Ag52S3Te45 glass by ML-r2SCAN+rVV10 (remark: a learned potential made the glass) => density 7.5 g/cm³
amorphous Hf47La22Al18Zr13 oxide by ML-r2SCAN+rVV10 (remark: a learned potential made the glass) => density 7.2 g/cm³
amorphous Ge13Sb12Se75 by ML-r2SCAN+rVV10 (remark: a learned potential made the glass) => density 4.5 g/cm³
amorphous As27Sb5Ge68 by ML-r2SCAN+rVV10 (remark: a learned potential made the glass) => density 5.3 g/cm³
B31Co23Fe39Ta7 glass by ML-r²SCAN (remark: a learned potential made the glass) => density 8.6 g/cm³
amorphous Zn44Sn35Si21 oxide by ML-r2SCAN+rVV10 (remark: a learned potential made the glass) => density 5.3 g/cm³
Sr0.68Hf0.28Si0.04O1.32 glass by ML-r2SCAN+rVV10 (remark: a learned potential made the glass) => density 5.7 g/cm³
Zn0.62Si0.26W0.12O1.5 glass by ML-r2SCAN+rVV10 (remark: a learned potential made the glass) => density 4.9 g/cm³
Al0.75Zr0.16Y0.09O1.58 glass by ML-r2SCAN+rVV10 (remark: a learned potential made the glass) => density 3.8 g/cm³
Ta0.59Zn0.25Sn0.16O2.045 glass by ML-r2SCAN+rVV10 (remark: a learned potential made the glass) => density 7.3 g/cm³
amorphous N54Si42Sr4 oxide by ML-r2SCAN+rVV10 (remark: a learned potential made the glass) => density 3.0 g/cm³
amorphous Ta77Sr23 oxide by ML-r2SCAN+rVV10 (remark: a learned potential made the glass) => density 7.1 g/cm³
amorphous Mg72Zr21Co7 oxide by ML-r2SCAN+rVV10 (remark: a learned potential made the glass) => density 3.8 g/cm³
Bi0.67Al0.33O1.5 glass by ML-r2SCAN+rVV10 (remark: a learned potential made the glass) => density 7.2 g/cm³
Mg47Se23Te30 glass by ML-r2SCAN+rVV10 (remark: a learned potential made the glass) => density 4.2 g/cm³
Co97P3 glass by ML-r²SCAN (remark: a learned potential made the glass) => density 8.8 g/cm³
Si0.54Y0.46O1.77 glass by ML-r2SCAN+rVV10 (remark: a learned potential made the glass) => density 3.8 g/cm³
Hf0.64Sc0.28Al0.08OxNy glass (N/(N+O) = 0.17) by ML-r2SCAN+rVV10 (remark: a learned potential made the glass) => density 7.8 g/cm³
Al13B34Fe41W12 glass by ML-r²SCAN (remark: a learned potential made the glass) => density 8.2 g/cm³
N18Si26Ti56 glass by ML-r²SCAN (remark: a learned potential made the glass) => density 4.5 g/cm³
amorphous B61Si32K7 oxide by ML-r2SCAN+rVV10 (remark: a learned potential made the glass) => density 2.0 g/cm³
Nb21Si6W6Zr67 glass by ML-r²SCAN (remark: a learned potential made the glass) => density 7.3 g/cm³
amorphous Nb54La42Si4 oxide by ML-r2SCAN+rVV10 (remark: a learned potential made the glass) => density 5.3 g/cm³
In0.65Ga0.27Ge0.08O1.54 glass by ML-r2SCAN+rVV10 (remark: a learned potential made the glass) => density 6.3 g/cm³